Neural-network predictions

We ran ML-r2SCAN+rVV10 with HSE06 band edges on a Se vacancy defect in Sn3NaK3Se8 [P4/nbm] (in the growth that favours it most) (remark: further charges may be stable) and found that its ΔHf (EF = E_VBM + Eg/2) is 0.85 eV.

We ran ML-HSE06 + spin-orbit coupling on the In0.1875Al0.125Ga0.6875As/In0.75Al0.25As0.5Sb0.5 heterojunction on GaAs(001) (remark: this method failed a lab check) and found that its conduction-band offset (In0.75Al0.25As0.5Sb0.5 minus In0.1875Al0.125Ga0.6875As) is -0.10 eV.

When Zr–Ti–Ta–O glass (18.3 at.% Zr, 10.5 at.% Ti, 3.9 at.% Ta and 67.3 at.% O) is calculated with ML-r2SCAN+rVV10 (remark: a learned potential made the glass), the ρ is 5.43 g/cm³.

When the (10-14) surface of Li3YS3 [R-3] is calculated with ML-r2SCAN+rVV10, the IP is 5.42 eV.

When C2/m CuAl(001) on Pnma Mg2SiO4(101) is calculated with ML-r2SCAN+rVV10 with HSE06 band edges (remark: this method failed a lab check), the Schottky barrier Φn is 2.49 eV.

When Ti6Li2O13 [C2/m] is calculated with ML-r²SCAN, the electron band mass is 4.7 m₀.

We ran ML-r²SCAN on amorphous Se71La29 oxynitride with 32% N (remark: a learned potential made the glass) and found that its ΔE_form is -1.67 eV/atom.

We ran ML-HSE06 on WCdHf4Sr3Ba3O18 [P21/c] and found that its predicted Eg is 4.32 eV.

When Fm-3m BaSe(100) on Pm-3m KZnF3(110), fit 2 is calculated with ML-r2SCAN+rVV10 with HSE06 band edges, the valence-band offset (BaSe minus KZnF3) is 3.88 eV.

When amorphous Rh66Si34 oxynitride with 40% N is calculated with ML-r²SCAN (remark: a learned potential made the glass), the ΔE_form is -1.61 eV/atom.

We ran ML-r²SCAN on the (001) surface of RbKBa2Mg8Al6Ge2N16 [P2/m] and found that its IP is 1.26 eV.

We ran ML-r2SCAN with hybrid band edges on amorphous Lu0.6La0.4O1.5 on Si (remark: a learned potential made the glass; this method failed a lab check) and found that its electron injection barrier is 1.80 eV.